MgMoO4 [No. 15]
functional: ML-r²SCAN+rVV10
bulk modulus: 87 GPa